Estimates, from a fitted model

P6222 FeAu2C4N4 is characterized by an ML-estimated bulk modulus of 17.1 GPa.
Likewise, Al0.05Pd0.95Se2 possesses an ML-estimated volume modulus of 49.6 gigapascals.
# room-temperature ML-estimated bulk modulus for Ba2Y1.9Mn4In0.1O11.08
value = '129 GPa'
A: Y5B6 has an ML-estimated bulk modulus of 110 GPa.